A fitted model's guesses for materials that may not exist:

We ran ML-DFT (r2SCAN) on the (1 1 2) face of tetragonal Ti4MnPd3 in P4/mmm, no. 123 and found that its work function is 4.2 eV.